Estimated by a model fitted to DFT

## zinc-blende GaAs, Ta interstitial [+5]
ML-estimated HSE06 results
kinetic barrier to long-range diffusion: 2.5 eV

## cubic diamond (C), interstitial oxygen beside arsenic in place of one carbon atom
estimated HSE06 results
Fermi-level-dependent binding energy at the valence band's top: -0.16 eV

## ZrSiO4 (space group I41/amd), F_O-Ta_Zr pair
ML-HSE06 results
binding energy associated with F_O(+1) + Ta_Zr(+1) → F_O–Ta_Zr(+2): -0.36 eV

## Hf0.5Zr0.5O2 in hafnia's polar orthorhombic form, with Hf and Zr in alternate (001) planes, substitutional W on the Zr site and the Y-on-Zr substitution on neighbouring sites
ML-estimated HSE06 results
remark: shallow levels aren't counted
thermodynamic charge transition level (+1/0) from the valence band: 3.29 eV